Predictions of a model fitted to DFT for known or invented materials (not simulated directly)

- K2 Pd1 Te1 in Cmcm, No. 63: ML-DFT (r2SCAN) shear modulus 8.8 GPa
- Ir8 Nb1 Sb8 Sc4 V3 in C2, No. 5: ML-DFT (r2SCAN) shear modulus 69 GPa
- Al1 Li1 Mg3 Na2 Sb4 in Cmce, No. 64: ML-DFT (r2SCAN) ε∞ 8.6
- Fe/Ga2AsSb(001) stack: ML-DFT (r2SCAN) interface energy 3.33 J/m²
- KLaTe2(10-11) (R-3m) deposited on ZnSnF6(01-12) (R-3), coincidence cell 2: ML-r2SCAN+rVV10 with HSE06 band edges ΔEv (film relative to the substrate) 5.53 eV
- Ru1 Sn2 Tb6 in P-62m, No. 189: ML-DFT (r2SCAN) Drude plasma frequency 2.00 eV
- CoOs/amorphous HfO2 gate stack: ML-DFT (r2SCAN) (remark: a learned potential made the glass; this method failed a lab check) metal gate effective work function 4.43 eV
- zirconium(IV) oxide(001) surface in P2_1/c, No. 14, from the bulk band edges: ML-hybrid DFT (HSE06) ionization energy 8.32 eV
- Pt3Sn(111) on ZnTiO3(10−14) (ilmenite structure): ML-r2SCAN+rVV10 with HSE06 band edges n-type Schottky barrier height 1.74 eV
- Cd3 F10 Sr2 in C2/m, No. 12, Cd-site Li: ML-DD-RSH-CAM (remark: further charges may be stable) (0/-1) thermodynamic transition level above the valence band edge 3.64 eV
- TiFe on amorphous HfO2: ML-DFT (r2SCAN) (remark: a learned potential made the glass; this method failed a lab check) metal gate effective work function 3.67 eV
- Ba1 Sc2 V1 in Pnma, No. 62: ML-DFT (r2SCAN) formation energy 0.20 eV per atom